compound & space group & method & largest atomic moment [μB] \\
\hline
CaFePN & Pna21 & ML-DFT (r2SCAN) & 2.21 \\